ML estimates for possibly hypothetical materials (not simulated directly).

compound, symmetry, theory, estimated minimum vertical band gap in the presence of SOC [eV]
RaSrMgWO₆, "F4̄3m, No. 216", ML-DFT-HSE06, 4.29